Rough figures, taken from calculations and perturbed at random.

The pair binding energy (neutral pair from neutral constituents, positive means attraction) obtained with approximate HSE for an O–Si defect pair (O_{i}–Si_{Hf}) in HZO (Pc, monoclinic, compositionally ordered alloy) is 0.97 eV.
The entry for Os(10-11) (P6_3/mmc)/ScAlN2(110) (Pmc2_1) [wurtzite (10-10)] (remark: this method failed a lab check: a barrier's change between two metals on one substrate) records the approximate r²SCAN+rVV10 with HSE06 band edges p-type barrier height as 2.4 eV.
In approximate HSE, the donor level (+1/0) above Ev associated with a Mo–Mg defect pair (Mo_{In}–Mg_{In}) in c-indium sesquioxide (remark: at or just beyond a band edge in HSE06) is 2.5 eV.
In the approximate r²SCAN description of Ca on Zr's site next to interstitial F in monoclinic ZrO2 (P21/c) (remark: Ca_Zr–F_i can rearrange into a lower defect), the metastable triple acceptor level (-2/-3) above Ev is 0.90 eV.
The approximate HSE value of the double acceptor level (-1/-2) below Ec for a H–vacancy defect pair (H_{i}–V_{O}) in monoclinic hafnium dioxide (P2_1/c, monoclinic) is about 0.57 eV.
Within the approximate r²SCAN (Ansatz, on VASP's structure, k points: 4) approximation, the segregation energy relative to the bulk for the Ga impurity occupying the Si site with 2 Ge and 2 Si neighbours on the film side of the interface between Si0.5Ge0.5 and amorphous Ti0.50(Si,Ge)0.50 (site 1, sample 11) takes the value about -0.41 eV.
The approximate PBE0 transition level (+1/-1) above Ev for a vacancy–Na defect pair (V_{O}–Na_{Zn}) in zinc(II) oxide is 2.5 eV.
If you need the ΔE (substituting for Ge in Ge atomic layer 2, relative to the main interface site) for interstitial Cu at the Si0.5Ge0.5/Ge(001) interface (areal density 1.55 × 10¹⁴ cm⁻²) (remark: another sort of site lies lower; the alloy is an ordered stand-in), approximate r²SCAN gives -0.09 eV.
The approximate r²SCAN number for the upper-bound estimate of the three-dimensional migration energy barrier of interstitial N (N_{i}) diffusion in monoclinic zirconium oxide (triply negative) (remark: The r2SCAN search in 96 sites also met a path whose top is at only about 1.2 eV) is 2.0 eV.
Here the donor level (+1/0) above Ev for a Sr–Ca defect pair (Sr_{La}–Ca_{La}) in rhombohedral lanthanum aluminum oxide (R-3c, rhombohedral) is given by approximate HSE as 0.11 eV.
Going by approximate HSE, the Em (3D) for interstitial In (In_{i}) diffusion in bixbyite scandium(III) oxide (singly positive) should be 1.68 eV.
Approximate r²SCAN+rVV10 predicts the interfacial work of separation for a ZrB12(100) (Fm-3m)/LaSn3(100) (Pm-3m) junction to be about 2.00 J/m2.
We consider a (10-13) grain boundary in Ru (structure 2) with a vacancy at the tight site, for which the approximate r²SCAN (VASP, on a learned potential's structure, cutoff ev: 450, mesh ang: 32, semicore: True) energy of segregation per defect is about -1.5 eV.
The approximate r²SCAN value of the max. ETS over solute jumps for vacancy-assisted diffusion of substitutional Mn on Ni sites in orthorhombic nickel monosilicide is 2.10 eV.
The short answer is that the approximate r²SCAN+rVV10 with HSE06 band edges valence-band edge of TiPtGe above that of Ba3P4 for a film of TiPtGe(100) (F-43m) on Ba3P4(110) (Fdd2) is about -0.60 eV.
For a system consisting of a vacancy–Mg defect pair (V_{N}–Mg_{Si}) in β-silicon nitride, the approximate HSE pair binding energy (neutral pair from neutral constituents, positive means attraction) is about 4.75 eV.
